Approximate values: calculated results with some random noise added.

The short answer is that the approximate r2SCAN meta-GGA minimum energy found with respect to the nearest pair for charge 0 and defect–defect distance 3.57 Å for O-site N complexed with Ga-site Si in beta-Ga₂O₃ is 0.2 eV.
As for Hf-site In complexed with the O vacancy in baddeleyite-type HfO₂, the minimum energy found with respect to the nearest pair for charge +1 and defect–defect distance 4.52 Å with approximate r2SCAN meta-GGA comes out at 0.87 eV.
In the case of Sb on Ge's site next to Si on Ge's site in rutile GeO2 (P42/mnm), the minimum energy found with respect to the nearest pair for charge +1 and defect–defect distance 4.41 Å from approximate r2SCAN meta-GGA is about 0.0 eV.
For the minimum energy found with respect to the nearest pair for charge +1 and defect–defect distance 4.4 Å of Ga-site Al complexed with O-site Cl in β-Ga₂O₃, approximate r2SCAN meta-GGA yields about 0.04 eV.
Turning to Hf-site Ga complexed with O-site N in ordered Hf₀.₅Zr₀.₅O₂ (#7, ordered arrangement of the alloy atoms), the approximate r2SCAN meta-GGA minimum energy found with respect to the nearest pair for charge -2 and defect–defect distance 4.09 Å amounts to 0.1 eV.
For substitutional C complexed with substitutional Sb in Si, the minimum energy found with respect to the nearest pair for charge +1 and defect–defect distance 5.45 Å expected from approximate r2SCAN meta-GGA is about -0.14 eV.
For La on Zr's site next to a vacancy of O in monoclinic ZrO2 (P21/c), the minimum energy found with respect to the nearest pair for charge +1 and defect–defect distance 5.02 Å expected from approximate r2SCAN meta-GGA is 1.0 eV.
Applied to Si-site As complexed with C-site S in 4H-CSi (#186), approximate r2SCAN meta-GGA gives the minimum energy found with respect to the nearest pair for charge +3 and defect–defect distance 3.62 Å as about -0.81 eV.
For C on O's site next to Ta on Zr's site in monoclinic ZrO2 (P21/c), we find the approximate r2SCAN meta-GGA minimum energy found with respect to the nearest pair for charge -1 and defect–defect distance 4.63 Å to be 0.76 eV.
Property: minimum energy found with respect to the nearest pair for charge -1 and defect–defect distance 4.34 Å; system: O-site F complexed with Hf-site Mg in HfO₂ (#29); approximate r2SCAN meta-GGA value: 0.7 eV.
The minimum energy found with respect to the nearest pair for charge -3 and defect–defect distance 4.24 Å that approximate r2SCAN meta-GGA assigns to Hf-site Al complexed with O-site C in ordered Hf₀.₅Zr₀.₅O₂ (#7, ordered arrangement of the alloy atoms) is about -0.14 eV.
Applied to O-site C complexed with Hf-site Zr in HfO₂ (#29), approximate r2SCAN meta-GGA gives the minimum energy found with respect to the nearest pair for charge -2 and defect–defect distance 4.16 Å as about -0.04 eV.
The entry for Cl on O's site next to Si on Al's site in α-Al2O3 (R-3c) records the approximate r2SCAN meta-GGA minimum energy found with respect to the nearest pair for charge +2 and defect–defect distance 3.22 Å as -0.1 eV.
Here the minimum energy found with respect to the nearest pair for charge +2 and defect–defect distance 4.47 Å for O-site F complexed with O-site F in GaInO₄Zn (#10, ordered arrangement of the alloy atoms) is given by approximate r2SCAN meta-GGA as about -0.11 eV.
The approximate r2SCAN meta-GGA result for the minimum energy found with respect to the nearest pair for charge +2 and defect–defect distance 3.61 Å of Si-site B complexed with C-site Cl in 4H-CSi (#186) is 1.86 eV.
The approximate r2SCAN meta-GGA prediction for the minimum energy found with respect to the nearest pair for charge -2 and defect–defect distance 4.36 Å of Hf-site Lu complexed with O-site N in monoclinic HfO₂ (#14) is -0.36 eV.
The short answer is that the approximate r2SCAN meta-GGA minimum energy found with respect to the nearest pair for charge -2 and defect–defect distance 3.73 Å for a vacancy of Hf next to a vacancy of O in monoclinic HfO2 (P21/c) is about 1.98 eV.
We consider Si-site Al complexed with Si-site Mg in β-N₄Si₃ (#176), for which the approximate r2SCAN meta-GGA minimum energy found with respect to the nearest pair for charge -3 and defect–defect distance 3.89 Å is about -0.95 eV.
